| compound | theory | remark | interfacial work of separation [J/m2] |
|---|---|---|---|
| P-31m BaSb₂O₆(11-20)/R-3 Ba₂BiSbO₆(01-12) | ML-r2SCAN+rVV10 | this method failed a lab check | 1.33 |
| I4₁md TaP(001)/R-3m CaCN₂(01-12) | ML-r2SCAN+rVV10 | this method failed a lab check | 1.47 |
| C2/m TaSb2(10-1) on Fm-3m CaO(100) | ML-r2SCAN+rVV10 | this method failed a lab check | 0.42 |
| P-3m1 SnS₂(0001)/R-3m Cs₂O(0001) | ML-r2SCAN+rVV10 | this method failed a lab check | 0.53 |
| F-43m GaSb(100) on Pm-3m CoGa(110) | ML-r2SCAN+rVV10 | this method failed a lab check | 1.88 |
| P6₃/mmc Tm(10-11)/P3₂21 SiO₂(10-10) | ML-r2SCAN+rVV10 | this method failed a lab check | 3.87 |
| Cmcm YGe₃(010)/Fm-3m PbF₂(110) | ML-r2SCAN+rVV10 | this method failed a lab check | 1.91 |
| Pm-3m KTaO₃(110)/Pnma GdAlO₃(001) | ML-r2SCAN+rVV10 | this method failed a lab check | 3.41 |
| Pnma MoO3(100) on R-3m AgScO2(0001) | ML-r2SCAN+rVV10 | this method failed a lab check | 0.85 |
| P2/c NiWO₄(120)/F-43m ZnS(100) | ML-r2SCAN+rVV10 | this method failed a lab check | 0.81 |
| Pm-3m ZrIr3(111) on I41/amd TiO2(112) | ML-r2SCAN+rVV10 | this method failed a lab check | 1.87 |
| Fm-3m KCl(100)/F-43m InP(110) | ML-r2SCAN+rVV10 | this method failed a lab check | 0.26 |